Note: every value here is a machine-learned estimate of the named method's result; none was calculated or measured. Some random noise has been added.

Here the film-substrate work of separation (including relaxation, with the impurity remaining on the surface where it is more stable) for Ta-terminated tungsten carbide-type TaN (10$\bar{1}$1) covered first with B at a dose of 5.6e14 cm^-2 and then with CoAl (110) (remark: not checked against measurements) is given by ML-r²SCAN as 4.4 J/m^2.
The value we adopt for the ML-HSE Eb (neutral pair from neutral constituents, energy cost of separating the pair) of the Sn–Sc complex (Sn_Ti–Sc_i) in rutile TiO2 is 0.4 eV.
In ML-HSE, the capture energy (drop in energy on adding one neutral interstitial to the neutral cluster) associated with the Ta_i defect bound to a vacancy decorated with four In on adjacent substitutional sites in diamond cubic Si (Fd-3m) is about 0.9 eV.
The entry for interstitial Nb at the a-La$_2$O$_3$/Si (001) interface (remark: an idealized interface; a learned potential made the glass) records the ML-r²SCAN segregation energy per dopant atom as 0.2 eV.
The film-substrate work of separation (including relaxation, with the impurity remaining on the surface where it is more stable) obtained with ML-r²SCAN for NiSi (011) coated with Sb (0001), with S at 11.1 atoms per nm² at the boundary (remark: not checked against measurements) is about 0.08 J/m^2.
ML-HSE puts the pairing energy (> 0 is attractive) for neutral defects for Si-site Nb paired with Si-site P in 3C-carborundum at 1.23 eV.
Next is a single H interstitial at the interface between ZrIr$_3$ (relaxed from COD 1523584) and Si (111) (remark: an idealized interface), where ML-r²SCAN puts the minimum segregation energy (interface minus semiconductor interior, at the most favourable site) at about -1.2 eV.
For Mo on Si's site next to Ru on Si's site in diamond cubic Si (Fd-3m), the pairing energy (neutral defects, energy cost of separating the pair) at the ML-HSE level of theory is 1.2 eV.
